Values estimated by a neural network for real and hypothetical materials.

Calculations on Ti3Pt5 deposited on AlGaN2(0001) with ML-r²SCAN with HSE06 band edges (remark: this method failed a lab check) yield an electron injection barrier of 1.48 eV.
Calculations on Fe3 O8 Te2 in C2/c with ML-r²SCAN+U+rVV10 yield a predicted energy gap of 1.97 eV.
Calculations on the (40-1) europia surface in C2/m with ML-r²SCAN yield an IP of 4.77 eV.
Calculations on Os-site Ga in lithium osmate in R-3 (growth conditions giving the lowest defect formation energy) with ML-r²SCAN with HSE06 band edges (remark: further charges may be stable) yield a defect formation energy at mid-gap of 1.60 eV.